* KLaCdTe3 (Cmcm), (010) surface: ML-r2SCAN+rVV10 ionization energy 3.9 eV
* orthorhombic Ta3Ti3Be3GaN12 (F222): ML-HSE06 predicted band gap 1.5 eV
* amorphous Si48Ba33Al12Zr7 oxynitride with 30% N: ML-r2SCAN+rVV10 (remark: a learned potential made the glass) formation energy -2.6 eV atom⁻¹
* rhombohedral La4CuZn2Al (R-3m): ML-r²SCAN elastic shear modulus 22 GPa
* tetragonal Tl2VBr4F2 (I4/mmm): ML-HSE06 predicted band gap 2.0 eV
* tetragonal Pd4As2O (103) (I4/mmm): ML-r2SCAN+rVV10 E_vac − E_F 5.0 eV
* α-Cr, dilute Co impurity: ML-r²SCAN solution energy relative to the elemental solute 0.6 eV
* monoclinic Na2Ho2B2TeO10 (P21/c), sodium diffusing interstitially, ion charge: 1, path: the easiest: ML-HSE06 on a learned potential's paths E_mig 0.2 eV
* rhombohedral CdInAsS (R3m): ML-r²SCAN ion-clamped dielectric constant (r²SCAN) 9
* trigonal AgScP2Se6 (P-31c), Cl_Se: ML-HSE06 (remark: further charges may be stable) trap level E_t − E_v (+1/0) 0.9 eV
* rhombohedral Tm3Cr3Mo3O14 (R3m), V_O[0], under oxygen-rich conditions: ML-HSE06 formation energy E_f 5.0 eV
* monoclinic K31MnO8SeCl15 (P2): ML-r²SCAN ΔE_f -1.8 eV atom⁻¹
* Mo(110) coating on PdSi(111) (MnP type): ML-r2SCAN+rVV10 (remark: this method failed a lab check) work of interfacial separation per unit area 4.0 J/m2
* As(0001) [R-3m] on a Si(111) [Fd-3m] substrate, fit 4: ML-r2SCAN+rVV10 (remark: this method failed a lab check) interface separation energy 1.3 J/m2
* Sr0.5Ba0.5HfO3–KTaO3 heterointerface, strained to LaSc0.5In0.5O3 (001): an ML model of a dielectric-dependent hybrid+SOC (remark: this method failed a lab check) band offset VBM(Ba0.5Sr0.5HfO3) − VBM(KTaO3) -0.4 eV
* tetragonal CuBS2 (001) (P-4m2), from the bulk band edges: ML-HSE06 ionization energy 4.7 eV